Surrogate-model predictions

| compound | method | remark | work of separation (WoS) [J/m2] |
|---|---|---|---|
| Pm-3m FeRh(110) on P3221 SiO2(10-10) | ML-r²SCAN+rVV10 | this method failed a lab check: work of separation | 2.6 |
| PdHg(101) deposited on ScAlN2(100) [wurtzite (11-20)] | ML-r²SCAN+rVV10 | this method failed a lab check: work of separation | 1.3 |
| Ti(10-10) deposited on BaTe2(100) | ML-r²SCAN+rVV10 | this method failed a lab check: work of separation | 2.4 |
| Pm-3m CoAl(100) on Pnma Ni2Si(101) | ML-r²SCAN+rVV10 | - | 5 |
| Ba3P4(110) deposited on ZnRh2O4(100) | ML-r²SCAN+rVV10 | - | 2.4 |
| NbRh3(100) deposited on AlSb(100) | ML-r²SCAN+rVV10 | this method failed a lab check: work of separation | 3.4 |
| Mo(100) deposited on BiOBr(001) | ML-r²SCAN+rVV10 | this method failed a lab check: work of separation | 0.8 |
| P63/mmc BN(0001) on Fm-3m Rb2Se(111) | ML-r²SCAN+rVV10 | - | 0.2 |
| Hf2Ge(101) deposited on Zr2Si(101) | ML-r²SCAN+rVV10 | - | 3.8 |
| Ag2SO4(001) deposited on CaPtF6(01-12) | ML-r²SCAN+rVV10 | - | 0.6 |
| Na(110) deposited on BeS(100) | ML-r²SCAN+rVV10 | this method failed a lab check: work of separation | 0.9 |
| PaAs(100) deposited on NdS(100) | ML-r²SCAN+rVV10 | - | 2 |
| SrPd2(110) deposited on CrSi2(10-10) | ML-r²SCAN+rVV10 | this method failed a lab check: work of separation | 3.2 |
| PaOBr3(10-1) deposited on CaTiO3(100) | ML-r²SCAN+rVV10 | - | 0.7 |
| IrGe4(0001) deposited on Ag3Sn(100) | ML-r²SCAN+rVV10 | - | 1.9 |
| CoGa(110) deposited on Re(10-11) | ML-r²SCAN+rVV10 | - | 4.6 |